Estimates for ideal, clean interfaces

FeNi3(111) on a BaAgSb(0001) substrate by ML-r2SCAN+rVV10 (remark: this method failed a lab check: work of separation) => work of separation W_sep 0.89 J/m2